Surrogate-model predictions

- Ba2ZnSb2(010) on top of ZnAl2S4(100): estimated r²SCAN+rVV10 work of separation 0.84 J/m²
- CuAl2(110) on top of FeNi3(100): estimated r²SCAN+rVV10 work of separation 4.41 J/m²
- MoP(10-11) on top of SiO2(101) (I-42d): estimated r²SCAN+rVV10 (remark: this method failed a lab check: work of separation) work of separation 2.17 J/m²
- P63mc MgTe(10-10) on C2/c CaGa4O7(20-1): estimated r²SCAN+rVV10 work of separation 1.38 J/m²
- CoGe2(110) on top of TaN(10-11) (P-6m2): estimated r²SCAN+rVV10 work of separation 3.84 J/m²
- YB12(100) on top of PrCd(100): estimated r²SCAN+rVV10 work of separation 3.28 J/m²
- NbRh3(110) on top of ZnGa2Se4(100): estimated r²SCAN+rVV10 (remark: this method failed a lab check: work of separation) work of separation 1.88 J/m²
- Cmc21 K2Se3(110) on P63/mmc LiO(10-10): estimated r²SCAN+rVV10 work of separation 0.53 J/m²